Calculated results with some random noise added

approximate hybrid DFT (HSE06) predicts that Ti on Al's site next to interstitial H in α-Al2O3 [R-3c] has an ε(+1/0) − E_v of 4.28 eV.